# Values estimated by a neural network for known or invented materials

Calculations on a S monovacancy in Ag2BeSiS4 (I-4) (growth conditions most conducive to defect formation) with ML-r²SCAN with HSE06 band edges (remark: further charges may be stable) yield a formation energy with Fermi level at valence band top (charge +2) of 0.22 eV.
With ML-r²SCAN with HSE06 band edges, we obtain for a native O interstitial in PtB6Ge2O9 (Fm-3m) (growth conditions most conducive to defect formation) (remark: further charges may be stable) a formation energy with Fermi level at valence band top (charge +2) of 2.20 eV.
With ML-r²SCAN with HSE06 band edges, we obtain for a native S interstitial in ZnAl2S4 (Pnma) (growth conditions most conducive to defect formation) (remark: further charges may be stable) a formation energy with Fermi level at valence band top (charge +2) of 0.49 eV.
With ML-r²SCAN with HSE06 band edges, we obtain for a native Si interstitial in TiSiO4 (Cmmm) (growth conditions most conducive to defect formation) (remark: further charges may be stable) a formation energy with Fermi level at valence band top (charge +2) of -1.84 eV.
Calculations on a native Y interstitial in Y6HfO8(PO4)2 (Pmn21) (growth conditions most conducive to defect formation) with ML-r²SCAN with HSE06 band edges (remark: further charges may be stable) yield a formation energy with Fermi level at valence band top (charge +2) of -2.15 eV.
With ML-r²SCAN with HSE06 band edges, we obtain for an In-on-Ge substitution in Be2GeSiAs4 (I-4) (growth conditions most conducive to defect formation) (remark: further charges may be stable) a formation energy with Fermi level at valence band top (charge +2) of 2.30 eV.
With ML-r²SCAN with HSE06 band edges, we obtain for interstitial O in Y2Si2O7 (Fd-3m) (in the growth that favours it most) (remark: further charges may be stable) a formation energy with Fermi level at valence band top (charge +2) of 2.65 eV.
Calculations on a native As interstitial in ordered In0.25Al0.75As (P-43m) (growth conditions most conducive to defect formation) with ML-r²SCAN+rVV10 with HSE06 band edges (remark: further charges may be stable) yield a formation energy with Fermi level at valence band top (charge +2) of 2.38 eV.
Calculations on Mg vacancy in Ba3MgTa2O9 (P63/mmc) (in the growth that favours it most) with ML-r²SCAN with HSE06 band edges (remark: further charges may be stable) yield a formation energy with Fermi level at valence band top (charge +2) of 2.19 eV.
With ML-r²SCAN+rVV10 with HSE06 band edges, we obtain for a Li-on-Sr substitution in Sr6SeS5 (C2/m) (growth conditions most conducive to defect formation) (remark: further charges may be stable) a formation energy with Fermi level at valence band top (charge +2) of 1.32 eV.
With ML-r²SCAN+rVV10 with HSE06 band edges, we obtain for a Fe-on-Bi substitution in Bi2CdSe4 (R-3m) (growth conditions most conducive to defect formation) (remark: further charges may be stable) a formation energy with Fermi level at valence band top (charge +2) of 0.91 eV.
Calculations on a Mn-on-Ca substitution in CaBi2O4 (C2/c) (growth conditions most conducive to defect formation) with ML-r²SCAN with HSE06 band edges (remark: further charges may be stable) yield a formation energy with Fermi level at valence band top (charge +2) of -3.16 eV.
Calculations on a native vanadium interstitial in LuVSe4 (C2/c) (growth conditions most conducive to defect formation) with ML-r²SCAN with HSE06 band edges (remark: further charges may be stable) yield a formation energy with Fermi level at valence band top (charge +2) of -0.08 eV.
Calculations on a C-on-O substitution in YNbO4 (C2/c) (growth conditions most conducive to defect formation) with ML-r²SCAN with HSE06 band edges (remark: further charges may be stable) yield a formation energy with Fermi level at valence band top (charge +2) of -1.66 eV.
With ML-r²SCAN with HSE06 band edges, we obtain for a native B interstitial in BaB2S4 (P21/c) (growth conditions most conducive to defect formation) (remark: further charges may be stable) a formation energy with Fermi level at valence band top (charge +2) of 0.39 eV.
With ML-r²SCAN with HSE06 band edges, we obtain for a native O interstitial in LuVO4 (I41/a) (growth conditions most conducive to defect formation) (remark: further charges may be stable) a formation energy with Fermi level at valence band top (charge +2) of 1.40 eV.
Calculations on a native O interstitial in Sr3W2O9 (C2/c) (growth conditions most conducive to defect formation) with ML-r²SCAN with HSE06 band edges (remark: further charges may be stable) yield a formation energy with Fermi level at valence band top (charge +2) of 0.26 eV.
Calculations on a Mg antisite on the Hg site in ordered Mg0.75Hg0.25S (P-43m) (growth conditions most conducive to defect formation) with ML-r²SCAN with HSE06 band edges (remark: further charges may be stable) yield a formation energy with Fermi level at valence band top (charge +2) of 0.42 eV.
With ML-r²SCAN with HSE06 band edges, we obtain for a Ni-on-Y substitution in LaY7O12 (C2/c) (growth conditions most conducive to defect formation) (remark: further charges may be stable) a formation energy with Fermi level at valence band top (charge +2) of 0.78 eV.
With ML-r²SCAN+rVV10 with HSE06 band edges, we obtain for a Se monovacancy in Cd2ZnSe3 (Cc) (growth conditions most conducive to defect formation) (remark: further charges may be stable) a formation energy with Fermi level at valence band top (charge +2) of -0.30 eV.
Calculations on a S monovacancy in CuZn2GaS4 (I-42m) (growth conditions most conducive to defect formation) with ML-r²SCAN with HSE06 band edges (remark: further charges may be stable) yield a formation energy with Fermi level at valence band top (charge +2) of 0.61 eV.
With ML-r²SCAN+rVV10 with HSE06 band edges, we obtain for N on S's site in ScInS3 (P21/m) (in the growth that favours it most) (remark: further charges may be stable) a formation energy with Fermi level at valence band top (charge +2) of 2.20 eV.
With ML-r²SCAN with HSE06 band edges, we obtain for a Se antisite on the Al site in Al2Se3 (Cc) (growth conditions most conducive to defect formation) (remark: further charges may be stable) a formation energy with Fermi level at valence band top (charge +2) of 1.22 eV.
Calculations on a vanadium monovacancy in Ca3VN3 (Cmcm) (growth conditions most conducive to defect formation) with ML-r²SCAN with HSE06 band edges (remark: further charges may be stable) yield a formation energy with Fermi level at valence band top (charge +2) of 2.67 eV.
Calculations on a native Sn interstitial in Sr2SnO4 (Pbam) (growth conditions most conducive to defect formation) with ML-r²SCAN with HSE06 band edges (remark: further charges may be stable) yield a formation energy with Fermi level at valence band top (charge +2) of -1.02 eV.
Calculations on an As-on-Se substitution in Mg2P2Se6 (R-3) (growth conditions most conducive to defect formation) with ML-r²SCAN+rVV10 with HSE06 band edges (remark: further charges may be stable) yield a formation energy with Fermi level at valence band top (charge +2) of 1.11 eV.
With ML-r²SCAN with HSE06 band edges, we obtain for Sb vacancy in NbGa7Sb8 (F-43m) (in the growth that favours it most) (remark: further charges may be stable) a formation energy with Fermi level at valence band top (charge +2) of 2.67 eV.
Calculations on a Fe-on-W substitution in WO3 (Pna21) (growth conditions most conducive to defect formation) with ML-r²SCAN with HSE06 band edges (remark: further charges may be stable) yield a formation energy with Fermi level at valence band top (charge +2) of 1.58 eV.
Calculations on a Se antisite on the Ti site in La4Ti2O7Se3 (P1) (growth conditions most conducive to defect formation) with ML-r²SCAN with HSE06 band edges (remark: further charges may be stable) yield a formation energy with Fermi level at valence band top (charge +2) of 2.73 eV.
Calculations on a native O interstitial in CsScO2 (P21/m) (growth conditions most conducive to defect formation) with ML-r²SCAN with HSE06 band edges (remark: further charges may be stable) yield a formation energy with Fermi level at valence band top (charge +2) of 0.97 eV.
With ML-r²SCAN with HSE06 band edges, we obtain for a N-on-O substitution in Ca4ZnNiMo2O12 (I4/m) (growth conditions most conducive to defect formation) (remark: further charges may be stable) a formation energy with Fermi level at valence band top (charge +2) of 0.02 eV.
Calculations on Si on Cd's site in CdSiP2 (I-42d) (in the growth that favours it most) with ML-r²SCAN with HSE06 band edges (remark: further charges may be stable) yield a formation energy with Fermi level at valence band top (charge +2) of -0.71 eV.